Surrogate-model predictions

When ZrRu(100) [Pm-3m] covered by CrB(111) [Cmcm] is calculated with ML-r2SCAN+rVV10, the work of separation is 4.48 J/m2.